Machine-learning estimates for real and hypothetical materials (not first-principles results)

Mg₈NiRu₃ (R3m) by ML-r2SCAN => vibrational Helmholtz free energy at 100 K 36.3 meV per atom
Cu3Si (I4/mmm) by ML-r2SCAN => vibrational Helmholtz free energy at 100 K 31.7 meV per atom